compound & theory & remark & E_c − E_F at the interface [eV] \\
\hline
Si(001)–ScAl3 interface & ML-r2SCAN with HSE06 band edges & this method failed a lab check & 0.2 \\
In2AsP(001)–Y3Ge5 interface & ML-r2SCAN with HSE06 band edges & this method failed a lab check & -0.3 \\
Ti3AlC2 on CdZnTe2(110) & ML-r2SCAN with HSE06 band edges & this method failed a lab check & 0.4 \\
In2AsP(001)–TiAl3 interface & ML-r2SCAN with HSE06 band edges & this method failed a lab check & -0.1 \\
GaAs(001)–VGe2 interface & ML-r2SCAN with HSE06 band edges & this method failed a lab check & 0.7 \\
Ga2AsSb(001)–VB2 interface & ML-r2SCAN with HSE06 band edges & this method failed a lab check & 0.1 \\
β-Ga2O3(-201)–Mg interface & ML-r2SCAN with HSE06 band edges & this method failed a lab check & -0.4 \\
Ge(001)–PtIn2 interface & ML-r2SCAN with HSE06 band edges & this method failed a lab check & 0.7 \\
SiGe(001)–Mo2B interface & ML-r2SCAN with HSE06 band edges & this method failed a lab check & 0.6 \\
H-terminated diamond(110)–ScPt interface & ML-r2SCAN with HSE06 band edges & this method failed a lab check & 4.8 \\
InGaAs2(110)–Co2Si interface & ML-r2SCAN with HSE06 band edges & this method failed a lab check & -0.2 \\
CdS(10-10)–ZrOs interface & ML-r2SCAN with HSE06 band edges & this method failed a lab check & 0.0 \\
GaSb(001)–NbS interface & ML-r2SCAN with HSE06 band edges & this method failed a lab check & 0.5 \\
SiGe(001)–ScNi interface & ML-r2SCAN with HSE06 band edges & this method failed a lab check & 0.3 \\
GaN(10-10)–LaPd3 interface & ML-r2SCAN with HSE06 band edges & this method failed a lab check & 1.1 \\
c-BN(001)–Ru2P interface & ML-r2SCAN with HSE06 band edges & this method failed a lab check & 3.5 \\